Rough figures, taken from calculations and perturbed at random

m-ZrO2, vacancy of O next to interstitial H / approximate HSE06 / binding energy (positive if they attract) (v_O(-1) + H_i(-1) → v_O–H_i(-2)): 0.86 eV
silicon, Ni interstitial in the first coordination shell of the N-on-Si substitution / approximate HSE06 (remark: the host may rearrange around N_Si–Ni_i(-1)) / fixed-charge binding energy (q = -1): 1 eV
wurtzite AlN, substitutional Si on the Al site in the first coordination shell of the N vacancy / approximate HSE06 / binding energy of the complex formed via Si_Al(-1) + v_N(-2) → Si_Al–v_N(-3): 2.62 eV
α-Al2O3, substitutional C on the O site directly beside substitutional Mg on the Al site / approximate HSE06 / complex binding energy for total charge 0: 0.79 eV
cuprite Cu2O, N on O's site next to N on O's site / approximate HSE06 / complex binding energy with E_F at the valence band's top: 0.15 eV
rhombohedral LaAlO3, fluorine replacing an oxygen atom paired with substitutional silicon on the aluminum sublattice / approximate HSE06 / binding energy for E_F pinned at mid-gap: -0.36 eV
4H-SiC, C_i-N_i complex / approximate HSE06 (remark: N_i can rearrange into a lower defect) / binding energy at E_F = the conduction band's bottom: 2.02 eV
polar orthorhombic HfO2, single Al atom replacing Hf with substitutional Ta on the Hf site as its nearest neighbour / approximate HSE06 (remark: some electrons of Al_Hf–Ta_Hf(-3) may be the host's own) / binding energy (positive if they attract) (Al_Hf(-1) + Ta_Hf(-2) → Al_Hf–Ta_Hf(-3)): -0.39 eV
2H-MoS2 (P63/mmc), F_S substitutional defect paired with substitutional Cl on the S site at nearest-neighbour distance / approximate HSE06 / fixed-charge binding energy for Cl_S(0) + F_S(0) → Cl_S–F_S(0): 0.01 eV
wurtzite GaN, complex of beryllium substituting for gallium and a magnesium atom occupying a gallium site / approximate HSE06 / pair binding energy at total charge -1: 0.23 eV
sinoite (Si2N2O), nearest-neighbor pair of a vacant O site and F at an O site / approximate HSE06 / energy released by the reaction F_O(+1) + v_O(0) → F_O–v_O(+1): -0.25 eV
α-quartz SiO2 (P3221), 1NN complex of an interstitial K atom with the C-on-O substitution / approximate HSE06 / binding energy in the neutral charge state: 4.15 eV
HfZrO4 (Pc), nearest-neighbor pair of substitutional La on the Zr sublattice and La on the Hf site, an ordered alloy / approximate HSE06 / stabilization energy of the pair in La_Hf(0) + La_Zr(0) → La_Hf–La_Zr(0): 0.97 eV
InGaZnO4 (P2/m), Sn on In's site next to interstitial O, an ordered alloy / approximate HSE06 / complex binding energy for total charge +2: -0.97 eV
bixbyite Sc2O3, Si occupying one Sc site and substitutional N on the O site side by side / approximate HSE06 / binding energy (positive if they attract) (N_O(+4) + Si_Sc(+1) → N_O–Si_Sc(+5)): 0.48 eV
bixbyite In2O3, first-neighbour pair formed by a vacant In site and Ti substituting for In / approximate HSE06 / neutral complex dissociation energy: 0.89 eV